Neural-network predictions for known or invented materials (not first-principles results).

According to ML-r2SCAN+rVV10, melt-quenched amorphous Ag30Ge7Te63 (at.%) (remark: a learned potential made the glass) has a dens. of 6.80 g/cm³.